Formula	Symmetry	Functional	Remark	Result
LuRuGe	Pnma	ML-r2SCAN meta-GGA	-	unscreened Drude plasma energy 3.1 eV
a-Zr$_{0.15}$Si$_{0.31}$C$_{0.35}$N$_{0.19}$ (mass density 3.048 g cm⁻³)	-	ML-r²SCAN+rVV10	a learned potential made the glass; the potential biases the coordination	mean coordination number 4
triclinic bismuth germanate	P$\bar{1}$	ML-r2SCAN meta-GGA	-	v$_{m}$ 2.5 km s⁻¹
hexagonal WMnGe$_{2}$	P6$_{3}$/mmc	ML-r2SCAN meta-GGA	-	transverse acoustic velocity 3.0 km s⁻¹